We used a machine-learned model to estimate what the named method would give for every value below; these are not calculations or measurements. Some random noise has been added.

The ML-r2SCAN value of the interfacial segregation energy for an interface between Ti5Ge3 and SiGe(110) containing a substitutional As atom (remark: an idealized interface) is -1.18 eV.
The table lists the ML-r2SCAN dopant segregation energy for substitutional Se at the junction of Pt3Sn (relaxed from COD 1523555) and Si(001) (remark: an idealized interface) as -1.5 eV.
The ML-r2SCAN number for the interface segregation energy (referenced to the dopant inside the semiconductor, negative if the best interface site attracts it) of Se on a host lattice site placed at the CaGe-on-SiGe(001) interface (remark: an idealized interface) is about -1.3 eV.
We consider interstitial Pt at the interface of amorphous HfSiO4 on Si(001) (remark: an idealized interface; a learned potential made the glass), for which the ML-r2SCAN interfacial dopant segregation energy is -0.69 eV.
Entry for interstitial Ag at the interface between Pt2Ga3 (relaxed from COD 7221119) and Ge(001) (remark: an idealized interface): ML-r2SCAN bulk-to-interface transfer energy (dopant energy at the best interface site minus that in the semiconductor) = about -1.74 eV.
What does ML-r2SCAN give for the segregation energy (energy change on moving the dopant from inside the semiconductor to its most stable interface site) of S on a host lattice site at the interface that Si(001) forms with amorphous Zr0.9Y0.1O1.95 (remark: an idealized interface; a learned potential made the glass)? -0.87 eV.
The entry for a single Nb interstitial in the interfacial region of Nb (bcc)/Si(001) (remark: an idealized interface) records the ML-r2SCAN solute segregation energy (energy with the dopant at its preferred interface site less that with it in the semiconductor) as -2.3 eV.
Modelling the amorphous Ba0.8La0.2O1.1/Si(001) heterointerface hosting one W atom in an interstitial position (remark: an idealized interface; a learned potential made the glass) with ML-r2SCAN, one finds that the segregation energy per dopant atom is -0.8 eV.
The segregation energy for a single P atom replacing Si at the Si(110) face beneath a layer of WNi4 (remark: an idealized interface), according to ML-r2SCAN, is about -1.1 eV.
For In at a site normally held by Ge at an interface site in the Cr3Ge/Ge(111) stack (remark: an idealized interface), the ML-r2SCAN interfacial dopant segregation energy is -0.64 eV.
Modelling a single Bi atom replacing Si located at the Si(001)/HfGe boundary (remark: an idealized interface) with ML-r2SCAN, one finds that the segregation energy (best interface site versus semiconductor bulk, negative values favour pile-up) is -1.31 eV.
Note that the ML-r2SCAN bulk-to-interface transfer energy (dopant energy at the best interface site minus that in the semiconductor) for one Au atom in an interstitial position at the boundary between Si(001) and a film of Au (remark: an idealized interface) is -2.0 eV.
Here the dopant segregation energy (positive if the dopant prefers the semiconductor interior to every interface site) for one Ti atom in an interstitial position placed at the CaGe-on-Ge(110) interface (remark: an idealized interface) is given by ML-r2SCAN as about -1.05 eV.
